Machine-learning estimates, not calculations

ML-estimated r2SCAN+rVV10 predicts that Fm-3m ErSb(100) on I-42d CuBSe2(101) (remark: this method failed a lab check: work of separation) has a separation work of 0.9 J m-2.